{"compound": "TaPt3 contact on AlGaN2(10-10)", "method": "ML-r2SCAN", "interface energy [J/m²]": 1.80}
{"compound": "cubic sodium metatantalate", "space_group": "Fd-3m", "system": "neutral point defect V_Ta, tantalum-rich environment", "method": "ML-r2SCAN", "formation energy E_f [eV]": 16.17}
{"compound": "monoclinic Mg2Cd5In5", "space_group": "C2/m", "method": "ML-r2SCAN", "electrical resistivity at 300 K [micro-ohm cm]": 13.7}
{"compound": "Sr2BiVO6", "space_group": "Cmc21", "method": "ML-HSE06", "optical permittivity ε_opt": 3.51}
{"compound": "amorphous Ge21As30Te49", "method": "ML-r²SCAN+D3", "remark": "a learned potential made the glass", "estimated band gap Eg excluding band-tail states [eV]": 1.02}
{"compound": "TiO2-terminated cubic perovskite-type BaTiO3(001)/Pt(001) interface", "method": "ML-r²SCAN+rVV10 with HSE06 band edges", "φBn [eV]": 0.52}
{"compound": "monoclinic MgBe2Te3", "space_group": "Cc", "system": "(010) surface", "method": "ML-RPBE", "ΔE_O (RPBE) [eV]": 0.49}
{"compound": "monoclinic Cs2BaCa15LaP13", "space_group": "P2", "method": "ML-r2SCAN", "effective mass of holes [m₀]": 1.84}
{"compound": "I4/mcm Hf2Si(001) on Pmn21 Cu3PSe4(010)", "method": "ML-r²SCAN+rVV10 with HSE06 band edges", "remark": "this method failed a lab check", "φBn [eV]": 0.61}
{"compound": "a-SiO2/(Be,Mg)Ox/a-HfO2 (interlayer with Be:Mg = 50:50 and 10.9×10¹⁴ cations cm⁻²)", "method": "ML-r2SCAN", "remark": "a learned potential made the glass; this method failed a lab check; the HfO2 is largely crystalline", "threshold-voltage change (ΔVTH) [V]": -0.148}
{"compound": "hexagonal ScTiO2", "space_group": "P6_3/mmc", "system": "(0001) surface", "method": "ML-RPBE", "ΔE_H (RPBE) [eV]": -0.87}
{"compound": "hexagonal Ge32Ru3C", "space_group": "P6_3/mmc", "method": "ML-r2SCAN", "estimated energy band gap [eV]": 0.00}
{"compound": "orthorhombic Pb3ZrTi2O9", "space_group": "Pmm2", "system": "point defect Tl_Pb, growth conditions most conducive to defect formation", "method": "ML-r²SCAN with HSE06 band edges", "remark": "further charges may be stable", "defect formation energy E^f for a mid-gap Fermi level [eV]": -0.14}
{"compound": "orthorhombic SbNbO5", "space_group": "Pnma", "system": "(100) surface", "method": "ML-r2SCAN", "surface energy σ [J/m²]": 0.80}
{"compound": "glassy W-Y-Zr-O (cation ratio W:Y:Zr = 54:27:19)", "method": "ML-r²SCAN+rVV10", "remark": "a learned potential made the glass", "tensile modulus [GPa]": 60}
{"compound": "glassy aluminum-zirconium-selenium (43 at.% Al, 35 at.% Zr and 22 at.% Se)", "method": "ML-r²SCAN with HSE06's shift", "remark": "a learned potential made the glass; this method failed a lab check", "estimated Tauc gap [eV]": 2.56}
{"compound": "ML BiOBr/NiSi2(111) interface", "method": "ML-r²SCAN+rVV10 with HSE06 band edges", "remark": "this method failed a lab check", "φBn [eV]": -0.22}
{"compound": "cubic ZrCu2Al", "space_group": "Fm-3m", "method": "ML-r2SCAN", "direction-averaged coefficient of linear thermal expansion (CLTE) at 300 K [10⁻⁶/K]": 12.3}
{"compound": "tetragonal lithium beryllium silicate", "space_group": "I-4", "method": "ML-r²SCAN+rVV10", "electron band mass [m₀]": 0.55}
{"compound": "crystalline Cr3Be on amorphous Al2O3 with 4.5 O/nm² between them", "method": "ML-r2SCAN", "remark": "a learned potential made the glass", "work of separation with slabs frozen at the interface geometry [J/m²]": 1.93}
{"compound": "cubic Sr2MnHfO6", "space_group": "Fm-3m", "method": "ML-r²SCAN+U", "electron band mass [m₀]": 0.67}
{"compound": "tetragonal RhMgGaCaTe4", "space_group": "I-4", "method": "ML-HSE06+D3", "formation energy from the elements [eV/atom]": -0.75}
{"compound": "monoclinic La2N2Te", "space_group": "C2/c", "system": "(31-1) surface", "method": "ML-r2SCAN", "surface energy σ [J/m²]": 0.62}
{"compound": "monoclinic Sc2ZnSCl8", "space_group": "P2_1/c", "method": "ML-r²SCAN+rVV10", "electron band mass [m₀]": 9.8}
{"compound": "Sr2Sc2Nb4Bi4S9", "space_group": "P2/m", "method": "ML-HSE06 with spin-orbit coupling", "estimated energy band gap [eV]": 0.00}
{"compound": "orthorhombic SrSiN2", "space_group": "Cmce", "system": "(010) surface", "method": "ML-r2SCAN", "energy of adsorption of NH3 (r²SCAN meta-GGA) [eV]": -0.76}
{"compound": "tetragonal LiLaPtO4", "space_group": "P4/nmm", "system": "neutral point defect V_O, oxygen-rich environment", "method": "ML-r2SCAN", "formation energy E_f [eV]": 2.31}
{"compound": "monoclinic Ag5PdAu7", "space_group": "P2_1/m", "method": "ML-r²SCAN+rVV10", "B0 [GPa]": 143}
{"compound": "tetragonal Mg5IrAg", "space_group": "P4/mmm", "system": "(001) surface", "method": "ML-RPBE", "ΔE_N (RPBE) [eV]": -0.16}
{"compound": "anti-bixbyite triberyllium dinitride", "system": "neutral point defect V_Be, beryllium-rich environment", "method": "ML-r2SCAN", "formation energy E_f [eV]": 4.84}
{"compound": "tetragonal Mg7HgTe7", "space_group": "P4/nmm", "method": "ML-r2SCAN", "estimated energy band gap [eV]": 0.94}
{"compound": "cubic W6ZnSi", "space_group": "Pm-3", "system": "(210) surface", "method": "ML-r2SCAN", "surface energy σ [J/m²]": 3.10}